Estimates, from a fitted model

ML-estimated enthalpy of formation ΔH_f [eV/atom]:
indium lithium chloride (InLi3Cl6): -1.8
Pb3Bi intermetallic: -0.06
rubidium cesium hydride (Rb0.98Cs0.02H): -0.27
ErKCsHF6: -3.4
LaMo2 intermetallic: 0.10
TiCu8 intermetallic: -0.02
TaMn intermetallic: -0.17
B3Pd2: -0.17
Sr2Pd0.94Fe0.06O3 (Immm): -2.4
Pt3PdSe8: -0.34
N2H8SeS4: -0.18
Cs2SCl6: -1.2
CaCrPb2O6: -1.9
Sm3Cr2Rh3 intermetallic: -0.43
gallium manganese nitride (Ga0.5Mn2.5N1.95) (I4/mmm, No. 139): -0.48
calcium lead oxide (CaPb2O5): -1.6